Estimates from a network trained on simulations (not simulated directly):

ML-HSE06 run on Ga1 S40 Ta4 V20 (I-4) finished: estimated energy gap = 0.70 eV
ML-r2SCAN run on Ag1 Al1 S4 Zr1 (Imma) finished: hole effective mass m_p* = 0.69 m0
ML-r2SCAN run on BaPtH4 (Immm), at 300 K finished: κ_lat without phonon-isotope scattering = 4.5 W/mK
ML-r2SCAN with HSE06's shift run on amorphous Fe70Zr30 oxynitride with 24% N (remark: a learned potential made the glass; this method failed a lab check) finished: estimated Tauc gap energy E_T = 3.29 eV
ML-r2SCAN run on Ag1 Fe2 Pt3 (P4/mmm), (100) slab finished: work function Φ = 4.47 eV
ML-r2SCAN with HSE06's shift run on a-Se42Sn40Sb18 (remark: a learned potential made the glass; this method failed a lab check) finished: estimated Tauc gap energy E_T = 0.57 eV
ML-HSE06 run on Ba1 O4 Sr3 (Pm-3m) finished: ε_∞ = 3.43
ML-r2SCAN run on Ba1 F1 O4 Rh1 Sr2 (I4/mcm), at T = 300 K finished: κ_lat without phonon-isotope scattering = 2.72 W/mK
ML-r2SCAN run on Ba2 Cd1 O6 Sm1 (P21/c) (remark: without LO-TO splitting) finished: highest optical phonon frequency at Γ = 654 cm-1
ML-r2SCAN run on Ca1 Ge2 Pt1 Zn1 (I4/mmm) finished: bulk elastic modulus = 93 GPa
ML-r2SCAN with hybrid band edges run on amorphous NdTaO4 on GaN (remark: a learned potential made the glass; this method failed a lab check; 4f levels left out) finished: band offset CBM(NdTaO4) − CBM(GaN) = 1.66 eV
ML-r2SCAN with hybrid band edges run on amorphous Ti0.8Ta0.2O2.1–MoS2 monolayer interface (remark: a learned potential made the glass; this method failed a lab check) finished: band offset CBM(Ti0.8Ta0.2O2.1) − CBM(MoS2) = 0.56 eV